TlReTcAuS4 in P1
functional: ML-hybrid DFT (HSE06)
estimated bandgap energy: 1.7 eV

Cs4Rb3Tl3Cl10 in P21
functional: ML-hybrid DFT (HSE06)
estimated bandgap energy: 4.6 eV

Os3ZnGe12 in R-3
functional: ML-hybrid DFT (HSE06)
estimated bandgap energy: 0.1 eV

Sb2MnN4 in P21/m
functional: ML-hybrid DFT (HSE06)
estimated bandgap energy: 1.4 eV